RbCoRhS3 (P21/m) | ML-DFT-r2SCAN | hole mass 5.0 m_0
LiSm(CO3)2 (C2/c) | ML-DFT-r2SCAN | hole mass 3.3 m_0
GaHSe (P42/mmc) | ML-r2SCAN+rVV10, averaged at 300 K | average hole effective mass 0.57 m_0
TlInSnBr6 (P312) | ML-r2SCAN+rVV10 | hole mass 1.75 m_0